{"compound": "CaPbAs2Te5", "space_group": "P3m1", "system": "(10-13) surface", "method": "ML-r²SCAN", "surface energy [J/m2]": 0.3}
{"compound": "MnPS3(001) grown on Cu2CdSiS4(010)", "method": "ML-r2SCAN+rVV10 with HSE06 band edges", "valence offset (film less substrate) [eV]": -0.9}